# Properties predicted by machine learning for known or invented materials (not calculations)

[ML-r2SCAN+rVV10] MgAlZn2SbO7 in P-1, (01-1) surface: ionisation energy = 6.48 eV